Formula & Space group & Case & Method & Remark & Result \\
\hline
a-Si$_{0.9}$Sc$_{0.1}$O$_{1.95}$/InGaAs$_{2}$ & - & - & ML-r2SCAN with hybrid band edges & a learned potential made the glass; this method failed a lab check & conduction band discontinuity (Si$_{0.9}$Sc$_{0.1}$O$_{1.95}$ minus InGaAs$_{2}$) 4.66 eV \\
amorphous In54Nb25Sn21 oxide & - & - & ML-r2SCAN+rVV10 & a learned potential made the glass & density ρ 6.27 g/cm³ \\
Fe (110) bonded to Si$_{3}$N$_{4}$ (10$\bar{1}$0) (α-silicon nitride type) & - & - & ML-r2SCAN+rVV10 & this method failed a lab check & reversible work per unit area to separate the interface into two free surfaces 2.99 J/m^2 \\
LaBi3O6 & C2/m & - & ML-HSE06 & - & predicted band gap 3.02 eV \\
V & #223 & dilute solid solution of ruthenium & ML-r²SCAN & - & enthalpy of solution from the pure element -1.08 eV \\
Be$_{2}$Ge$_{2}$AsP$_{3}$ & #5 & C incorporated on the P sublattice (CP) & ML-DD-RSH-CAM & further charges may be stable & transition level ε(−1/0) measured from the VBM 0.03 eV \\
amorphous HfO$_{2}$-MgO-SiO$_{2}$ (molar ratio 58:28:14) & - & - & ML-r²SCAN & a learned potential made the glass & DC dielectric constant 14.6 \\
RuLi$_{6}$RbO$_{6}$ & #166 & - & ML-HSE06 & - & predicted band gap 3.14 eV \\
Y2O3 & Pnma & C on O's site, in the growth that favours it most & ML-r2SCAN with HSE06 band edges & further charges may be stable & formation energy with the Fermi level at midgap 1.74 eV \\
AsH$_{9}$Se$_{5}$SO$_{4}$ & #173 & - & ML-r2SCAN+rVV10 & - & electron effective mass 1.52 m_e \\
a-Al$_{2}$O$_{3}$ with a SiTa overlayer & - & - & ML-r²SCAN & a learned potential made the glass & unrelaxed work of separation 1.33 J/m^2 \\
BaSnO$_{3}$ (110)/CaMg$_{2}$Sb$_{2}$ (0001) stack & - & - & ML-r2SCAN+rVV10 & this method failed a lab check & work per unit area to separate the interface into two free surfaces 1.32 J/m^2 \\
Ni$_{2}$LuSi$_{2}$ & #139 & (103) face & ML-r²SCAN & - & surface energy 1.66 J/m^2 \\
a-SiO$_{2}$ with a Ta$_{3}$Y overlayer & - & - & ML-r²SCAN & a learned potential made the glass & unrelaxed work of separation 2.75 J/m^2 \\
B$_{10}$H$_{8}$Cl$_{2}$N$_{2}$Be & #15 & - & ML-r2SCAN+rVV10 & - & ΔH$_{f}$ -0.37 eV atom⁻¹ \\
Sc in contact with AlN (000$\bar{1}$) & - & - & ML-r2SCAN with HSE06 band edges & this method failed a lab check & electron Schottky barrier 0.83 eV \\
stack with a mixed oxide of cesium (75%) and lanthanum (25%) between amorphous SiO$_{2}$ and amorphous HfO$_{2}$ & - & - & ML-r²SCAN & a learned potential made the glass; this method failed a lab check; the HfO2 is largely crystalline & threshold-voltage change (ΔV$_{TH}$) -1.866 V \\
GaRuHf & #189 & (10$\bar{1}$1) face & an ML model of the study of adsorption in HSE06+D4 (starting from r2SCAN's structures) & - & ΔE$_{ads}$ of N (HSE06-D4) -1.87 eV \\
SiC$_{2}$N$_{4}$ (111)/Sr$_{3}$Sn$_{2}$O$_{7}$ (100) heterojunction & - & - & ML-r2SCAN+rVV10 with HSE06 band edges & - & valence band step from Sr$_{3}$Sn$_{2}$O$_{7}$ to SiC$_{2}$N$_{4}$ -0.11 eV \\
RuSb in contact with O-terminated diamond (111) & - & - & ML-r²SCAN & - & interface energy per unit area -2.15 J/m^2 \\
KCsSi$_{4}$O$_{9}$ & #189 & temp. 300 K & ML-r²SCAN & - & phonon thermal conductivity of the isotopically pure crystal 3.19 W/m·K \\
C17H15FO2S & P-1 & - & ML-r2SCAN+rVV10 & - & electron effective mass 7.2 m_e \\
LuY3(AsO4)4 & Cm & - & ML-r²SCAN & - & ΔH$_{f}$ -2.55 eV atom⁻¹ \\
Li (100)/Si$_{2}$N$_{2}$O (010), lattice match 3 & - & - & ML-r2SCAN+rVV10 with HSE06 band edges & this method failed a lab check & electron Schottky barrier 2.73 eV \\
CuGaCrO4 & C2/c & (100) surface, from the bulk band edges & ML-HSE06 & - & ionization energy 6.63 eV \\
ScCo$_{2}$ in contact with SiGe (110) & - & - & ML-r2SCAN with HSE06 band edges & this method failed a lab check & electron Schottky barrier 0.53 eV \\
Ir$_{2}$HfCaO$_{6}$ & #12 & (001) face & ML-r²SCAN & - & ionization energy 2.18 eV \\
K6NaNpPb4S12 & Pc & - & ML-r2SCAN+rVV10 & - & electron effective mass 5.8 m_e \\
interface of NaTa$_{0.75}$Sb$_{0.25}$O$_{3}$ with NaSbO$_{3}$ (substrate: NdGaO$_{3}$(001)) & - & - & an ML model of a dielectric-dependent hybrid with spin–orbit coupling & this method failed a lab check & valence band step from NaSbO$_{3}$ to NaTa$_{0.75}$Sb$_{0.25}$O$_{3}$ 0.29 eV \\
Mo$_{2}$Ge$_{2}$C & #194 & (20$\bar{2}$1) face & ML-r²SCAN & - & work function Φ 4.44 eV \\
MoCrCuO$_{6}$ & #102 & - & ML-HSE06 & - & predicted band gap 1.24 eV \\
RuCuLa$_{2}$O$_{6}$ & #2 & - & ML-HSE06 & - & ε$_{inf}$ 5.60 \\